A machine-learned model estimated all of the following values to approximate the stated functional; they are not calculations or measurements. Some random noise has been added.

Note that the ML-estimated r2SCAN+rVV10 relaxed work of separation (cost per unit area of detaching the film, with the impurity on the more favourable face) for an overlayer of Ta (110) on HfO2 (-111) (baddeleyite structure) with nitrogen at an areal density of 5.7 nm^-2 at the buried interface (remark: this method failed a lab check: a work of adhesion's change between two substrates) is 1.4 J m⁻².
In this work, the relaxed work of separation (cost per unit area of detaching the film, with the impurity on the more favourable face) for Mg (0001) bonded to B-terminated VB2 (0001) (aluminium diboride structure) with hydrogen impurities at 1.1e15 cm⁻² in between (remark: not checked against measurements) at the ML-estimated DFT-r2SCAN level is 0.73 J m⁻².
The ML-estimated r2SCAN+rVV10 result for the relaxed work of adhesion of TiN (001) in contact with N-terminated Ta2N (-12-11) (ε-Fe2N structure) across an interface containing an amount of phosphorus equivalent to 0.54 ML (remark: this method has passed no lab check, and failed one on pairs that react) is 0.91 J m⁻².
This section concerns the Pb (111)/TaN (10-10) (tungsten carbide structure) stack with an amount of chromium equivalent to 1.44 ML between the layers (remark: this method has passed no lab check, and failed one on pairs that react), whose relaxed separation work (lower of the values for leaving the impurity on the film or on the substrate) in ML-estimated r2SCAN+rVV10 is 2.92 J m⁻².
If ML-estimated DFT-r2SCAN is used for the Pb (111)/MgO (110) (rock salt structure) stack with 0.50 ML of oxygen between the layers (remark: not checked against measurements), the resulting relaxed separation work is 0.74 J m⁻².
In the case of the Na (110)/N-terminated TaN (11-21) (ε-TaN structure) boundary decorated with 7.6 atoms/nm² of chlorine (remark: this method has passed no lab check, and failed one on pairs that react), the relaxed adhesion energy (work per area to split the interface, minimized over which surface keeps the impurity) from ML-estimated r2SCAN+rVV10 is 1.2 J m⁻².
For an overlayer of Rh (111) on MgO (110) (rock salt structure) with 4.8e14 zirconium atoms per square centimetre at the buried interface (remark: not checked against measurements), the interfacial work of separation at the ML-estimated DFT-r2SCAN level of theory is 2.7 J m⁻².
Property: relaxed film-substrate work of separation; system: the Mo (110)/ZrO2 (210) (polar orthorhombic hafnia structure) interface after the addition of silicon impurities at 1.2e15 cm⁻² (remark: not checked against measurements); ML-estimated DFT-r2SCAN value: 0.76 J m⁻².
The short answer is that the ML-estimated DFT-r2SCAN impurity-modified work of separation for the interface between Rh (111) and TiSi (110) (FeB structure) containing a sheet density of 9.0e14 titanium atoms per cm² (remark: not checked against measurements) is 2.82 J m⁻².
The ML-estimated DFT-r2SCAN number for the relaxed separation work of Rh (001) on B-terminated NbB2 (0001) (aluminium diboride structure) with 9.4 atoms/nm² of boron where the two meet (remark: not checked against measurements) is 2.2 J m⁻².
Estimated interfacial work of separation for Mg (0001) on Hf-terminated SrHfO3 (101) (orthorhombic perovskite structure) with an amount of carbon equivalent to 0.87 ML trapped beneath the film (remark: not checked against measurements) (ML-estimated DFT-r2SCAN): 0.6 J m⁻².
At the ML-estimated DFT-r2SCAN level, the work of separation for the Ir (001)-on-TiN (001) (rock salt structure) interface carrying manganese impurities at 7.5e14 cm⁻² (remark: not checked against measurements) is about 2.8 J m⁻².
Entry for Cu (001) on SnO2 (110) (rutile structure) with carbon impurities at 8.2e14 cm⁻² where the two meet (remark: this method failed a lab check: a work of adhesion's change between two substrates): ML-estimated r2SCAN+rVV10 relaxed separation work (lower of the values for leaving the impurity on the film or on the substrate) = 1.5 J m⁻².
The ML-estimated r2SCAN+rVV10 result for the work of separation (relaxed, with the impurity staying on whichever surface gives the lower energy) of K (110) in contact with TaN-terminated TaN (10-11) (tungsten carbide structure) across an interface containing manganese at 1.33 monolayer coverage (remark: this method has passed no lab check, and failed one on pairs that react) is 1.4 J m⁻².
The predicted interfacial work of separation for Au (111) in contact with YOF (0001) (rhombohedral oxyfluoride structure) across an interface containing 0.86 ML of chlorine (remark: this method failed a lab check: a work of adhesion's change between two substrates), using ML-estimated r2SCAN+rVV10, is about 0.37 J m⁻².
The ML-estimated DFT-r2SCAN value of the work of separation for the RuAl (110)/ReB2 (11-20) (rhenium diboride structure) junction incorporating 8.0e14 zirconium atoms per square centimetre (remark: not checked against measurements) is 3.31 J m⁻².
We consider NaCl (001) (rock salt structure) coated with Cr (110), with 0.56 ML of oxygen at the boundary (remark: not checked against measurements), for which the ML-estimated DFT-r2SCAN relaxed separation work is 0.27 J m⁻².
If you need the film-substrate work of separation (including relaxation, with the impurity remaining on the surface where it is more stable) for an interface holding boron at 0.67 monolayer coverage between Pd (111) and Zr-terminated ZrB2 (0001) (aluminium diboride structure) (remark: not checked against measurements), ML-estimated DFT-r2SCAN gives about 4.4 J m⁻².
